Estimated by a model fitted to DFT

baddeleyite-type HfO2, Cu interstitial neighboring the O self-interstitial
functional: surrogate HSE06 hybrid DFT
binding energy of the complex for Cu_i²⁺ + O_i⁰ → (Cu_i-O_i)²⁺ (positive if bound): 0.26 eV

zinc-blende GaAs in F-43m, Nb incorporated on the Ga sublattice neighboring Si incorporated on the As sublattice
functional: ML-estimated HSE06 hybrid DFT
binding energy of the complex for Fermi energy at the conduction band edge (positive if bound): 0.07 eV

4H-SiC, Ti incorporated on the Si sublattice neighboring the C self-interstitial
functional: estimated HSE06 hybrid DFT
binding energy of the complex for Fermi energy at mid-gap (positive if bound): 1.17 eV

alpha-Al2O3 in R-3c, Fe on Al's site next to interstitial N
functional: estimated HSE06 hybrid DFT
binding energy of the complex for Fe_Al²⁻ + N_i¹⁻ → (Fe_Al-N_i)³⁻ (positive if bound): -0.4 eV